crystal  space group  case  functional  remark  E_form (EF at midgap) [eV]
SrB2S4  Cc  Sr-on-B antisite, in the growth that favours it most  ML-r²SCAN with HSE06 band edges  further charges may be stable  2.66
Ca2Si3O8  P21/c  N incorporated on the O sublattice, in the growth that favours it most  ML-r²SCAN with HSE06 band edges  further charges may be stable  1.69
AlLu5S9  C2/c  Al-on-Lu antisite, in the growth that favours it most  ML-r²SCAN with HSE06 band edges  further charges may be stable  0.67
ordered Sr0.5Ca0.5F2  Cmc21  F vacancy defect, in the growth that favours it most  ML-r²SCAN with HSE06 band edges  further charges may be stable  -2.20
Sc2MgSe4  Fd-3m  Zr incorporated on the Sc sublattice, in the growth that favours it most  ML-r²SCAN with HSE06 band edges  further charges may be stable  -0.32
SnZnSbP  Cc  Sm incorporated on the Zn sublattice, in the growth that favours it most  ML-r²SCAN+rVV10 with HSE06 band edges  further charges may be stable  2.53
MgS  F-43m  interstitial Na, in the growth that favours it most  ML-r²SCAN with HSE06 band edges  further charges may be stable  -0.04
Sc2S3  Fddd  interstitial Na atom, in the growth that favours it most  ML-r²SCAN with HSE06 band edges  further charges may be stable  -0.58
Ge3As2P  C2/m  interstitial Cl atom, in the growth that favours it most  ML-r²SCAN with HSE06 band edges  further charges may be stable  2.21
WS3  Pna21  interstitial S, in the growth that favours it most  ML-r²SCAN with HSE06 band edges  further charges may be stable  1.21
CuCaLiS2  P3m1  Pd incorporated on the Li sublattice, in the growth that favours it most  ML-r²SCAN+rVV10 with HSE06 band edges  further charges may be stable  1.14
Ba3BO3As  P63/mmc  Pm incorporated on the Ba sublattice, in the growth that favours it most  ML-r²SCAN with HSE06 band edges  further charges may be stable  0.24